At the ML-r2SCAN+rVV10 with HSE06 band edges level, cubic PbTe(100) covered by cubic antiperovskite K₃OI(110) shows a valence band offset ΔE_v (positive if lower in PbTe) of 0.65 eV. At the ML-r2SCAN+rVV10 with HSE06 band edges level, orthorhombic Ca₃VN₃(100) covered by pyrite-type PtAs₂(100) shows a valence band offset ΔE_v (positive if lower in Ca₃VN₃) of 0.20 eV. At the ML-r2SCAN+rVV10 with HSE06 band edges level, P-43m Cu3VSe4(100) on Imma Zn2SnO4(100) [spinel (110)] shows a valence band offset ΔE_v (positive if lower in Zn₂SnO₄) of 1.48 eV. According to ML-r2SCAN+rVV10 with HSE06 band edges, hexagonal MoTe₂(0001) covered by cubic SrZrO₃(110) has a valence band offset ΔE_v (positive if lower in MoTe₂) of -1.91 eV.